| Crystal | Space group | Functional | Conduction spin splitting coefficient α [eV Å] |
|---|---|---|---|
| InO6ScW | No. 163 | ML-r2SCAN + spin-orbit coupling | 0.0000 |
| Ge2P2Zn | No. 5 | ML-r2SCAN + spin-orbit coupling | 0.1346 |
| Ag2Br4I2S | No. 87 | ML-r2SCAN + spin-orbit coupling | 0.0000 |
| N9Si2Sr7V | No. 11 | ML-r2SCAN + spin-orbit coupling | 0.0000 |